Surrogate-model predictions

| compound | method | remark | work of separation [J/m²] |
|---|---|---|---|
| orthorhombic W2C(111)/trigonal SiO2(10-10) | ML-estimated r2SCAN+rVV10 | this method failed a lab check: work of separation | 2.78 |
| Ni2B(101)/Al(001) interface | ML-estimated r2SCAN+rVV10 | this method has passed no lab check, and failed one on pairs that react | 4.04 |
| TaN(10-11) (P-62m)/hexagonal TaB2(10-11) | ML-estimated r2SCAN+rVV10 | - | 2.86 |
| hexagonal YB2(11-20)/tetragonal CuAlS2(101) | ML-estimated r2SCAN+rVV10 | this method failed a lab check: work of separation | 1.95 |